A fitted model's guesses (not calculations)

| compound | space group | case | method | remark | result |
|---|---|---|---|---|---|
| Cu2ZnHfS4 | I-42m | interstitial Hf, in the growth that favours it most | ML-r2SCAN+rVV10 with HSE06 band edges | further charges may be stable | formation energy ΔE_f with the Fermi level at the center of the bandgap 4.79 eV |
| Ga3InP4 | P-43m | In on the Ga site (InGa), defect formation energy minimized over growth conditions | ML-r2SCAN with HSE06 band edges | further charges may be stable | formation energy ΔE_f with the Fermi level at the center of the bandgap 0.02 eV |
| lead titanium oxide (PbTiO3) | R-3 | N replacing O (NO) | an ML model of the study of a defect (r2SCAN+rVV10, against HSE06's band edges, with one trapped carrier's self-interaction removed) | further charges may be stable | defect formation energy at mid-gap under the most favorable growth conditions 2.28 eV |
| Mg2Ge2AsP3 | C2 | Si on P's site, in the growth that favours it most | ML-r2SCAN with HSE06 band edges | further charges may be stable | formation energy ΔE_f with the Fermi level at the center of the bandgap 2.00 eV |
| Mn6LiO12 | P1 | Mn vacancy (VMn), defect formation energy minimized over growth conditions | ML-r2SCAN with HSE06 band edges | further charges may be stable | formation energy ΔE_f with the Fermi level at the center of the bandgap 4.29 eV |
| yttrium orthovanadate (YVO4) | Cmcm | Cu replacing Y (Cu_Y), defect formation energy minimized over growth conditions | ML-r2SCAN with HSE06 band edges | further charges may be stable | formation energy ΔE_f with the Fermi level at the center of the bandgap 1.23 eV |
| B3AsO6 | P2_13 | H at an interstitial site (H_i), defect formation energy minimized over growth conditions | ML-r2SCAN with HSE06 band edges | further charges may be stable | formation energy ΔE_f with the Fermi level at the center of the bandgap 1.51 eV |